# ML estimates for real and hypothetical materials

The (101) facet of Ge2 Sr1 in Pnma was studied in ML-r2SCAN, where its ionisation energy equals 3.56 eV.
The (110) facet of Ge1 O5 Sc2 in Cmcm was studied in ML-r2SCAN, where its ionisation energy equals 6.77 eV.
Within ML-r2SCAN, the (102) surface of CsCdAs in Pbca is found to have an ionisation energy of 2.72 eV.
Within ML-r2SCAN, the (0001) facet of O2 Sc1 Tl1 in R3̄m is found to have an ionisation energy of 4.69 eV.
Within ML-r2SCAN, the (100) facet of Na2 Se3 Sn1 in Cmc2₁ is found to have an ionisation energy of 5.30 eV.
The (010) surface of Cs4K3Pa3S8O3 in Pmm2 was studied in ML-r²SCAN+rVV10, where its ionisation energy equals 3.58 eV.
The (001) surface of Sr2Si in Pnma was studied in ML-r2SCAN, where its ionisation energy equals 2.38 eV.
The (101̄1) facet of Ca1 Cl1 H1 O1 in P6₃mc was studied in ML-r2SCAN, where its ionisation energy equals 6.76 eV.
Within ML-r2SCAN, the (0001) facet of Cr2 O9 Se3 in P3̄c1 is found to have an ionisation energy of 5.30 eV.
Within ML-PBEsol, the (201) facet of Cr1 O4 Sn1 in P2₁3 is found to have an ionisation energy of 6.34 eV.
The (001) facet of Al1 F5 Sr1 in P2₁2₁2₁ was studied in ML-r2SCAN, where its ionisation energy equals 8.18 eV.
Within ML-r²SCAN+U+rVV10, the (021) facet of Cu1 O4 Se1 in Pnma is found to have an ionisation energy of 8.19 eV.
Within ML-r²SCAN+U+rVV10, the (101) surface of CuMn2V2O8 in P21/c is found to have an ionisation energy of 6.28 eV.
The (010) facet of Bi1 Cl8 Na1 Pb2 in Pma2 was studied in ML-r²SCAN+rVV10, where its ionisation energy equals 7.44 eV.
The (100) facet of K1 La1 Na1 O5 Ta1 in P4/nmm was studied in ML-r²SCAN+rVV10, where its ionisation energy equals 4.35 eV.
The (011) facet of Mo1 Se1 Te1 in Pnma was studied in ML-r2SCAN, where its ionisation energy equals 5.08 eV.
The (100) surface of CuCaBiMoO6 in Pna21 was studied in ML-r2SCAN, where its ionisation energy equals 4.81 eV.
Within ML-r2SCAN, the (112̄1) facet of Lu1 Nb3 O6 in P6̄2m is found to have an ionisation energy of 3.64 eV.
The (001) facet of As1 In1 Se4 in P4̄2c was studied in ML-r2SCAN, where its ionisation energy equals 5.98 eV.
Within ML-r²SCAN+rVV10, the (010) facet of As2 O3 in P2₁/c is found to have an ionisation energy of 6.24 eV.
The (010) surface of Ag15CuB16O32 in P1 was studied in ML-r2SCAN, where its ionisation energy equals 5.24 eV.
The (001) facet of Se5 Sr2 Y2 in Pbam was studied in ML-r²SCAN+rVV10, where its ionisation energy equals 5.35 eV.
Within ML-r²SCAN+rVV10, the (001) facet of Be1 Mg1 Se2 in P4̄m2 is found to have an ionisation energy of 6.04 eV.
The (001) facet of Co2 La2 O3 Se2 in I4/mmm was studied in ML-r2SCAN, where its ionisation energy equals 5.58 eV.